Output of a DFT surrogate for possibly hypothetical materials (not simulated directly).

| crystal | symmetry | case | theory | remark | result |
|---|---|---|---|---|---|
| CaSnO3 | R-3 | Lu on Ca's site | ML-HSE06 | further charges may be stable | E_c − ε(0/+) 0.09 eV |
| Sc4GePSe2 | P2/m | - | ML-r2SCAN | - | interband ε_2 at 3 eV 9.3 |
| Zn3AuSc2(01-12) slab | R-3m, rhombohedral | - | ML-r2SCAN | - | average surface stress (f_xx + f_yy)/2 (positive in tension) 1.16 N/m |
| V5P6TeO24 | R3 | - | ML-r²SCAN+U | - | splitting between the lowest CB and the next like-spin CB 0.04 eV |
| Y2CaTe4 | P2/m, monoclinic | - | ML-r²SCAN+rVV10 | - | atomisation energy per atom 4.73 eV per atom |
| Tm4Ca3O9 | R32, rhombohedral | - | ML-r2SCAN | 4f levels left out | estimated hydrostatic deformation potential of the gap (dE_g/dlnV) -3.06 eV |
| MgSAl3 | Pnma | - | ML-r2SCAN | - | reflectivity for light of wavelength 633 nm 69.3 % |
| ZrBa2GeO6 | I4/m, tetragonal | - | ML-r2SCAN | - | rate of change of the band gap with pressure 32 meV/GPa |
| AgYMnSe2S | Cmcm, orthorhombic | - | ML-r2SCAN | - | conduction-band polaron binding energy 49 meV |
| RhI3 | C2/m, monoclinic | - | ML-r²SCAN+rVV10 and r²SCAN | - | hole-polaron mass m_pol 1.13 mₑ |
| NpUSr2S6 | P21/c, monoclinic | - | ML-r²SCAN+rVV10 | - | valence-band separation E_v1 − E_v2 0.002 eV |
| Cr3In | Immm, orthorhombic | - | ML-r2SCAN | - | E 132 GPa |
| Au(111) on Y2SiO5(001) (X2 oxyorthosilicate structure) | - | - | ML-r²SCAN+rVV10 | - | vertical distance across the interface 2.38 Å |
| GaLaBa2O5 | Cmc21, orthorhombic | - | ML-r2SCAN | - | IR intensity summed over all modes 6418 km/mol |
| Rh4Mg4Y3 | Immm, orthorhombic | - | ML-r2SCAN | - | lateral contraction ratio ν 0.350 |
| Ta3SBaBr6 | P3m1, trigonal | - | ML-r²SCAN+rVV10 shifted to the HSE06 gap | - | refractive index along the c axis at 589 nm 2.69 |